Approximate values: calculated results with some random noise added.

The short answer is that the approximate HSE06 + spin-orbit coupling CBO (Ge relative to ZnS0.5Se0.5) for the interface of ZnS0.5Se0.5 with Ge, coherently strained to (110)-oriented GaAs0.8125P0.1875 (remark: this method failed a lab check: barrier for electrons) is 0.06 eV.
The approximate r2SCAN (Ansatz, on VASP's structure) result for the segregation energy relative to the bulk of P_Si in the film at the a-Ti0.50Si0.50/Si interface (wide sample 7, site 23, coordination: 7 Ti, 2 Si) is -0.57 eV.
Result for the Al–vacancy pair moving on the Ru sublattice in hcp ruthenium, approximate r²SCAN level, solute-vacancy binding energy (positive = attractive): about 0.37 eV.
When a film of Pt3Hf on HfO2 (remark: a learned potential made the glass) is treated with approximate r²SCAN, the unrelaxed Wad is about 2.44 J m⁻².
For the segregation energy E_seg from the GaN interior of the Si-for-Al or Si-for-Ga substitution at the heterointerface of AlN on (0001)-oriented GaN (0.71×10¹⁴ cm⁻²), approximate r²SCAN yields about 0.34 eV.
Within the approximate HSE06 + spin-orbit coupling approximation, the CBO (Hg0.0625Cd0.5625Mg0.375Se relative to Hg0.25Mg0.75S0.0625Se0.9375) for Hg0.25Mg0.75S0.0625Se0.9375/Hg0.0625Cd0.5625Mg0.375Se on Hg0.625Zn0.375Se(001) takes the value -0.10 eV.
In the approximate HSE06 + spin-orbit coupling description of S for Si in plane 3 (site 2, with 4 Si as neighbours) at a contact of amorphous Ti0.50Si0.50 on Si, sample 21, the change in electron barrier height (ΔΦB,n) is -0.73 eV.
For diffusion of interstitial Li in zincblende gallium antimonide (singly positive), the approximate HSE migration barrier for 3D percolation is 0.7 eV.
We report the approximate HSE binding energy of the complex (energy released on pairing) for Fermi level at the valence band maximum for Ge on Si's site next to a vacancy of Si in α-quartz SiO2 (P3221) (remark: a lower state of Ge_Si–v_Si(+1) may be missing; Ge_Si–v_Si can rearrange into a lower defect) as about 1.91 eV.
Note on NbAs2(001)/HfGeTe4(010) (remark: this method failed a lab check: a barrier's change between two metals on one substrate): p-type Schottky barrier height with approximate r2SCAN+rVV10 with HSE06 band edges is 0.28 eV.
In the approximate HSE description of a F-for-O substitution neighboring a F-for-O substitution in cubic scandia, the binding energy of the complex (energy released on pairing) for neutral pair from neutral constituents is about 0.0 eV.
Within the approximate r²SCAN approximation, the segregation energy E_seg from the AlN interior for S substituting for N at the AlN/GaN(0001) heterointerface (2.85×10¹⁴ cm⁻²) takes the value about -0.7 eV.
Approximate HSE06 + spin-orbit coupling puts the CBO (In0.3125Ga0.6875Sb relative to GaSb) for GaSb/In0.3125Ga0.6875Sb on GaSb(001) at -0.06 eV.
At the approximate HSE level, the energy of segregation from the germanium interior to the interface for Na as an interstitial at the interface of Ge on Si(110) (1.59×10¹⁴ per cm²) is 0.02 eV.
Approximate HSE transition level ε(0/-1) measured down from the CBM for a Li-for-Ga substitution neighboring an O-for-N substitution in wurtzite gallium nitride: 2.4 eV.
If you need the metastable transition level ε(+2/+1) measured down from the CBM for a Cl-for-Te substitution neighboring a Te vacancy defect in zincblende cadmium telluride (F-43m) (remark: the host may rearrange around Cl_Te–v_Te(+1)), approximate HSE gives about 0.9 eV.
Q: What is the approximate r2SCAN+rVV10 with HSE06 band edges CBO (Ca4P2O relative to BeSiN2) for I4/mmm Ca4P2O(001) on Pna21 BeSiN2(100)? A: -3.18 eV.
Within approximate r²SCAN, the segregation energy at the most favorable site for Mo with Ba in solid solution (650 K) comes to about -3.10 eV.
